Crystal  Symmetry  Theory  Size of the spin polarisation at Fermi level [%]
Ni2SnGa  I4/mmm  ML-r2SCAN+rVV10  5.0